Estimated by a model fitted to DFT

Formula; Symmetry; System; Functional; Remark; Result
monoclinic HfO2; P21/c; Nb_Hf-Ti_Hf pair; surrogate HSE06; shallow levels aren't counted; transition level for 0/-1 relative to the VBM 4 eV
bixbyite In2O3; Ia-3; first-neighbour pair formed by the F_i defect and Y at a site normally held by In; ML-HSE06; shallow levels aren't counted; 0/-1 level relative to the VBM 0.98 eV
α-Al2O3; -; Hf atom occupying an Al site paired with a Cl interstitial; ML-HSE06; shallow levels aren't counted; thermodynamic +2/+1 level above the valence band 2.61 eV
rutile GeO2; -; Ni_i defect as a nearest neighbour of one Co atom in an interstitial position; estimated HSE06; shallow levels aren't counted; thermodynamic +1/0 level above the valence band 3.68 eV
CaF2; Fm-3m; C on Ca's site next to Zr on Ca's site; ML-HSE06; shallow levels aren't counted; location of ε(+4/+2) above the valence band edge 4.39 eV
HfZrO4; Pc; Y substituting for Hf next to a single Fe atom replacing Zr, an ordered alloy; ML-predicted HSE06; shallow levels aren't counted; -3/-4 charge-state transition energy above the VBM 5.4 eV
monoclinic ZrO2; -; gallium on the oxygen site paired with lanthanum in place of one zirconium atom; surrogate HSE06; shallow levels aren't counted; -1/-2 level, VBM-referenced 3.52 eV
β-Si3N4; P63/m; complex of Ag on the Si site and O in place of one N atom; estimated HSE06; shallow levels aren't counted; thermodynamic -2/-4 level above the valence band 5.73 eV
hafnon (HfSiO4); -; Si-on-Hf substitution and the Cu_i defect side by side; ML-predicted HSE06; shallow levels aren't counted; +2/+1 thermodynamic level (from VBM) 2.41 eV
wurtzite AlN; -; As on N's site next to Mg on Al's site; estimated HSE06; shallow levels aren't counted; 0/-1 ionization level above the VBM 2.27 eV
beta-Ga2O3; -; P on O's site next to interstitial H; ML-HSE06; shallow levels aren't counted; ε(+4/+2) referenced to the valence band edge 1.51 eV
cubic BN; -; extra, interstitial Cl atom next to an extra, interstitial F atom; surrogate HSE06; shallow levels aren't counted; location of ε(-1/-2) above the valence band edge 4.97 eV
4H-SiC; -; Au occupying one Si site and B substituting for C on neighbouring sites; estimated HSE06; shallow levels aren't counted; transition level above valence band (-2/-3) 2.93 eV
sinoite (Si2N2O); -; Mn in place of one Si atom next to substitutional Nb on the Si sublattice; estimated HSE06; shallow levels aren't counted; transition level above valence band (0/-1) 3.43 eV
zinc-blende SiGe; -; aluminum at a germanium site paired with a hydrogen interstitial, an ordered alloy; ML-estimated HSE06; shallow levels aren't counted; transition level for 0/-2 relative to the VBM 1.01 eV
anatase TiO2; I41/amd; nearest-neighbour configuration of the Ga_Ti substitutional defect and N on the O sublattice; surrogate HSE06; shallow levels aren't counted; position of the +6/+4 level above the VBM 1.48 eV
rhombohedral LaAlO3; R-3c; nearest-neighbor pair of C on the Al site and a C_Al substitution; surrogate HSE06; shallow levels aren't counted; thermodynamic charge transition level (0/-2) from the valence band 4.57 eV
zinc-blende GaAs; F-43m; complex of substitutional Be on the Ga sublattice and Li on the Ga site; ML-HSE06; shallow levels aren't counted; -2/-3 ionization level above the VBM 0.72 eV
diamond cubic silicon; Fd-3m; interstitial C complexed with interstitial vanadium; surrogate hybrid DFT (HSE06); shallow levels aren't counted; (+1/0) donor level above the valence band 0.77 eV
α-SnO; P4/nmm; Al-on-Sn substitution with substitutional As on the O site as its nearest neighbour; ML-estimated HSE06; shallow levels aren't counted; +1/0 ionization level above the VBM 0.1 eV
rock-salt MgO; -; N_i defect next to substitutional Be on the Mg site; ML-predicted HSE06; shallow levels aren't counted; ε(+3/+2) referenced to the valence band edge 0.65 eV